## tetragonal CoPt (100)/cubic SnSe (111) interface
ML-r2SCAN+rVV10 with HSE06 band edges results
remark: this method failed a lab check
n-SBH: 0.10 eV

## cubic Au (111)/cubic BaSe (100) interface
ML-r2SCAN+rVV10 with HSE06 band edges results
remark: this method failed a lab check
n-SBH: 1.13 eV

## hexagonal WC (10$\bar{1}$0)/rhombohedral TeO$_{3}$ (10$\bar{1}$1) interface
ML-r2SCAN+rVV10 with HSE06 band edges results
remark: this method failed a lab check
n-SBH: -0.09 eV

## orthorhombic FeAl$_{3}$Si$_{2}$ (001)/trigonal HfS$_{2}$ (0001) interface
ML-r2SCAN+rVV10 with HSE06 band edges results
remark: this method failed a lab check
n-SBH: 0.23 eV

## P21/c MoO2(100) on R-3m RbErS2(10-14)
ML-r2SCAN+rVV10 with HSE06 band edges results
remark: this method failed a lab check; 4f levels left out
n-SBH: 1.74 eV

## cubic Ag (111)/orthorhombic Sb$_{2}$Se$_{3}$ (100) interface
ML-r2SCAN+rVV10 with HSE06 band edges results
remark: this method failed a lab check
n-SBH: 0.21 eV

## cubic Mo (110)/monoclinic GdNbO$_{4}$ (010) interface
ML-r2SCAN+rVV10 with HSE06 band edges results
remark: this method failed a lab check; 4f levels left out
n-SBH: 0.84 eV

## orthorhombic Ag$_{3}$Sn (001)/SnSe (010) (Cmcm) interface
ML-r2SCAN+rVV10 with HSE06 band edges results
remark: this method failed a lab check
n-SBH: 0.13 eV

## cubic Cu (111)/orthorhombic Al$_{2}$TiO$_{5}$ (011) interface
ML-r2SCAN+rVV10 with HSE06 band edges results
remark: this method failed a lab check
n-SBH: 0.88 eV

## Pm-3m NbIr3(111) on P-4m2 CdZnTe2(100) [zincblende (110)]
ML-r2SCAN+rVV10 with HSE06 band edges results
remark: this method failed a lab check
n-SBH: 0.35 eV

## TaN (10$\bar{1}$0) (P$\bar{6}$2m)/tetragonal SnF$_{4}$ (001) interface
ML-r2SCAN+rVV10 with HSE06 band edges results
remark: this method failed a lab check
n-SBH: 0.00 eV

## cubic V$_{3}$Sn (110)/hexagonal LiO (10$\bar{1}$0) interface
ML-r2SCAN+rVV10 with HSE06 band edges results
remark: this method failed a lab check
n-SBH: 1.94 eV